Estimated by a model fitted to DFT

With estimated r2SCAN+rVV10, we obtain for cubic PrN(100) on tetragonal ZnSnAs$_{2}$(100) a work of separation of 0.9 J/m².

Calculations on hexagonal Tc(0001) on tetragonal Pt$_{3}$Ge(101) with estimated r2SCAN+rVV10 yield a work of separation of 4.6 J/m².